K(110) on YF₃(001); ML-r²SCAN+rVV10 (remark: this method failed a lab check); work of separation 0.5 J/m²
Al(001) on NbB(111); ML-r²SCAN+rVV10 (remark: this method failed a lab check); work of separation 3.3 J/m²